Surrogate-model predictions for real and hypothetical materials (not calculations):

We ran ML-RPBE on the (101̄2) W₆C₅ surface (P6₃/mcm, hexagonal) and found that its H adsorption energy (RPBE) is -0.73 eV.